Estimated by a model fitted to DFT

According to estimated r²SCAN, Se migration by the vacancy mechanism in BN (P63/mmc) (hexagonal, on N's site, paired with a vacancy of N, charge +2) has a migration barrier of 4.35 eV.
At the ML-estimated HSE level, migration of the Cl interstitial in diamond-cubic C (neutral) shows a migration barrier of 1.97 eV.